Properties predicted by machine learning for known or invented materials:

ML-r2SCAN+rVV10 with HSE06 band edges gives WC-type MoP(10-10)/tetragonal CuBSe2(110) (remark: this method failed a lab check) an electron injection barrier of 1.5 eV.

ML-r2SCAN+rVV10 predicts that the (111) face of orthorhombic InAl2P3 (space group Pmn21, No. 31) (from the bulk band edges) has a VBM depth below vacuum of 5.7 eV.

ML-r2SCAN+U+rVV10 gives the (001) face of tetragonal K2Y2Ti3O10 (space group I4/mmm, No. 139) a VBM depth below vacuum of 4.2 eV.

ML-HSE06 + SOC gives the Al0.1875Ga0.8125N/In0.25Al0.625Ga0.125N heterojunction, coherently strained to (10−10)-oriented Al0.1875Ga0.8125N (remark: this method failed a lab check) a conduction band offset ΔEc (positive if lower in the first layer) of -0.2 eV.

ML-r2SCAN+rVV10 gives a Sn(100)/YTaO4(−111) (M′-fergusonite type) stack (remark: this method failed a lab check) a work of separation of 0.4 J/m2.

ML-r2SCAN with HSE06 band edges gives an O vacancy defect in rhombohedral CaCd3(GeO3)4 (space group R32, No. 155) (remark: further charges may be stable) an acceptor ionization energy (1-/0) of 3.7 eV.

ML-r2SCAN+rVV10 with HSE06 band edges predicts that hexagonal NbSe2(0001)/tetragonal K2HgO2(110) (remark: this method failed a lab check) has an electron injection barrier of 2.6 eV.

ML-r2SCAN with HSE06's shift gives amorphous Li2O–TiO2–ZrO2 (42.9 mol% Li2O, 52.9 mol% TiO2, 4.3 mol% ZrO2) (remark: a learned potential made the glass; this method failed a lab check) a predicted Tauc-plot optical bandgap of 4.4 eV.

ML-r²SCAN gives orthorhombic Ba2ZnN (space group Cmcm, No. 63) an electron-phonon resistivity at 300 K of 130 μΩ-cm.

ML-r²SCAN predicts that SiO2/HfO2 (amorphous, oxide dipole layer with Na/Ta = 75/25) (remark: a learned potential made the glass; this method failed a lab check; the HfO2 is largely crystalline) has a threshold voltage shift ΔVth of -1.33 V.

ML-r²SCAN gives the (110) face of monoclinic Se2OF2 (space group C2/m, No. 12) an energy of hydrogen adsorption with the regularized-restored SCAN (r²SCAN) functional of 0.4 eV.

ML-r2SCAN on a learned potential's paths predicts that Sc migration by the interstitial mechanism in Sc2Hf3Zr (space group C2/c) (path: the easiest) has a barrier height for migration of 0.4 eV.

ML-r²SCAN predicts that monoclinic Zn4Si2O7(OH)2 (space group Cm, No. 8) has a static relative permittivity of 5.6.

ML-r²SCAN gives one ruthenium and one indium atom with their lattice sites swapped in orthorhombic BaRuIn2 (space group Cmcm, No. 63) (charge: 0) a site-exchange energy for two neighboring atoms of 1.4 eV.

an ML model of a learned potential gives amorphous Si95Ta5 oxynitride with 6% N a ρ of 2.5 g/cm^3.

ML-r²SCAN predicts that monoclinic Th5As4S (space group C2/m, No. 12) has a modulus of elasticity in shear of 49 GPa.

ML-r2SCAN+rVV10 gives amorphous Ti67Ta33 oxide (remark: a learned potential made the glass) a ρ of 5.5 g/cm^3.

ML-r2SCAN+rVV10 predicts that the (11-20) face of rhombohedral K4MgF6 (space group R-3c, No. 167) has a VBM depth below vacuum of 6.5 eV.

ML-HSE06 predicts that the (10-14) face of rhombohedral CrNbF6 (space group R-3, No. 148) (from the bulk band edges) has a VBM depth below vacuum of 6.1 eV.

ML-r²SCAN gives rhombohedral Y8AsP3Se4 (space group R-3m, No. 166) a bulk modulus B of 85 GPa.

ML-r2SCAN+rVV10 predicts that the MgGa2Se4 homobilayer (remark: this method failed a lab check) has a work of separation of 0.25 J/m2.

ML-r2SCAN+rVV10 gives the (010) face of monoclinic GaGeSe3 (space group P21/c, No. 14) a surface energy σ of 0.2 J/m2.

ML-r²SCAN gives YAlH6 (space group R-3m) an electron effective mass of 0.4 m_0.

ML-r²SCAN predicts that orthorhombic SrLaMgVO6 (space group Amm2, No. 38) (remark: without LO-TO splitting) has a highest-frequency Γ mode without LO–TO splitting of 804 cm^-1.